# Properties predicted by machine learning

ML-r2SCAN run on Ag2WSe4 (I-42m, tetragonal), (103) surface plane finished: surface energy γ = 0.2 J/m^2
ML-r2SCAN run on SiSe (silicon monoselenide) (I4mm, tetragonal) finished: resistivity ρ at 300 K = 45 μΩ·cm
ML-HSE06 with spin–orbit coupling run on Ge/ZnSe0.6875Te0.3125 on GaAs(001) (remark: this method failed a lab check) finished: barrier height for electrons going from Ge to ZnSe0.6875Te0.3125 = 0.2 eV
ML-r2SCAN run on La7VFe14Au7N8 (P1), neutral La vacancy, La-rich finished: defect formation energy = 3.6 eV